## LiI(110) deposited on ZnSe(110)
ML-r2SCAN+rVV10 with HSE06 band edges results
E_v(film) - E_v(substrate): -0.56 eV

## Ta3N5(110) deposited on Rb2S3(110)
ML-r2SCAN+rVV10 with HSE06 band edges results
E_v(film) - E_v(substrate): -0.77 eV

## Cu2HgSiTe4(001) deposited on CaZnF4(001), fit 2
ML-r2SCAN+rVV10 with HSE06 band edges results
E_v(film) - E_v(substrate): 5.81 eV

## I-42d MgGeAs2(110) on R-3m CuInO2(01-12)
ML-r2SCAN+rVV10 with HSE06 band edges results
E_v(film) - E_v(substrate): 0.76 eV

## AlGaAs2(100) [zincblende (110)] deposited on K2PdCl4(100)
ML-r2SCAN+rVV10 with HSE06 band edges results
E_v(film) - E_v(substrate): 1.12 eV

## CaSb2O6(11-20) deposited on Sr3V2O8(0001)
ML-r2SCAN+rVV10 with HSE06 band edges results
E_v(film) - E_v(substrate): -0.70 eV

## SiSe2(010) deposited on Ca2Ga2O5(110)
ML-r2SCAN+rVV10 with HSE06 band edges results
E_v(film) - E_v(substrate): -1.11 eV

## BaF2(110) deposited on BaSb2O6(10-12)
ML-r2SCAN+rVV10 with HSE06 band edges results
E_v(film) - E_v(substrate): -1.56 eV

## LaTaO4(100) deposited on BaMgF4(010)
ML-r2SCAN+rVV10 with HSE06 band edges results
E_v(film) - E_v(substrate): 3.02 eV

## Bi2TeO6(010) deposited on V2MoO8(010), fit 2
ML-r2SCAN+rVV10 with HSE06 band edges results
E_v(film) - E_v(substrate): -0.33 eV

## SiO2(101) (I-42d) deposited on cubic BaGeO3(100), fit 2
ML-r2SCAN+rVV10 with HSE06 band edges results
E_v(film) - E_v(substrate): -2.23 eV

## PrOI(001) deposited on LiAlGe(110)
ML-r2SCAN+rVV10 with HSE06 band edges results
remark: 4f levels left out
E_v(film) - E_v(substrate): -3.20 eV

## CrN(100) deposited on MoSe2(0001)
ML-r2SCAN+rVV10 with HSE06 band edges results
E_v(film) - E_v(substrate): 0.18 eV

## SiC(110) (F-43m) deposited on SrSb2O6(10-11)
ML-r2SCAN+rVV10 with HSE06 band edges results
E_v(film) - E_v(substrate): 2.92 eV

## Mg2Si(110) deposited on LaLuO3(100)
ML-r2SCAN+rVV10 with HSE06 band edges results
E_v(film) - E_v(substrate): 3.77 eV

## P4/nmm PrOI(001) on P6322 BaAl2O4(0001)
ML-r2SCAN+rVV10 with HSE06 band edges results
remark: 4f levels left out
E_v(film) - E_v(substrate): -0.30 eV